| compound | space group | system | method | remark | result |
|---|---|---|---|---|---|
| Fe8P | I4/mmm | - | ML-r²SCAN | - | formation energy -0.1 eV per atom |
| Tl(0001) on a CaCl2(100) substrate, fit 4 | - | - | ML-r2SCAN+rVV10 | this method failed a lab check | work of separation 0.2 J/m² |
| Lu2MgS4 | Fd-3m | at 300 K | ML-r²SCAN | - | isotopically pure lattice thermal conductivity 9 W/(m K) |
| Hf3SiO8 | P-1, no. 2 | Vac_Hf center | ML-r2SCAN with HSE06 band edges | further charges may be stable | transition level above valence band (0/-1) 1.5 eV |
| hafnium tin oxide HfSnO4 | P2_12_12, no. 18 | (101) face, from the bulk band edges | ML-HSE | - | ionization potential 8.3 eV |
| PbTiO3/CaxPb1−xHfO3 (x = 0.5) interface, coherently strained to (001)-oriented KNbO3 | - | - | an ML model of a dielectric-dependent hybrid+SOC | this method failed a lab check | hole barrier from the first layer into the second 0.0 eV |
| Ca4ScAl2InS10 | Iba2, no. 45 | 300 K | ML-r2SCAN+rVV10 | - | isotopically pure lattice thermal conductivity 1.4 W/(m K) |
| YCrUO6 | Pna21 | at 300 K | ML-r2SCAN+U | - | isotopically pure lattice thermal conductivity 7 W/(m K) |